Predictions of a model fitted to DFT for possibly hypothetical materials:

Compound & Theory & Remark & Effective work function of the metal on the dielectric [eV] \\
\hline
RhV on an a-Al2O3 substrate & ML-DFT-r2SCAN & a learned potential made the glass; this method failed a lab check & 4.25 \\
TiSc on an a-HfSiO4 substrate & ML-DFT-r2SCAN & a learned potential made the glass; this method failed a lab check & 3.74 \\
largely disordered C3Pt on an a-Al2O3 substrate, with 4.5 O/nm² at the interface & ML-DFT-r2SCAN & a learned potential made the glass; this method failed a lab check & 4.84 \\
V3Sn on an a-HfO2 substrate, with 4.5 O/nm² at the interface & ML-DFT-r2SCAN & a learned potential made the glass; this method failed a lab check & 4.14 \\
Pt3Ni on an a-Al2O3 substrate & ML-DFT-r2SCAN & a learned potential made the glass; this method failed a lab check & 5.20 \\
Al3Ru on an a-ZrO2 substrate, with 7 O/nm² at the interface & ML-DFT-r2SCAN & a learned potential made the glass; this method failed a lab check & 3.61 \\
largely disordered CaAl on an a-HfSiO4 substrate & ML-DFT-r2SCAN & a learned potential made the glass; this method failed a lab check & 3.60 \\
largely disordered TcZr on an a-ZrO2 substrate & ML-DFT-r2SCAN & a learned potential made the glass; this method failed a lab check & 3.66 \\
Cr3Ru on an a-Al2O3 substrate & ML-DFT-r2SCAN & a learned potential made the glass; this method failed a lab check & 4.17 \\
Pt3Zn on an a-SiO2 substrate & ML-DFT-r2SCAN & a learned potential made the glass; this method failed a lab check & 4.73 \\
Cr3Ta on an a-HfO2 substrate & ML-DFT-r2SCAN & a learned potential made the glass; this method failed a lab check & 3.86 \\
crystalline W3Ir on an a-ZrO2 substrate & ML-DFT-r2SCAN & a learned potential made the glass; this method failed a lab check & 4.17 \\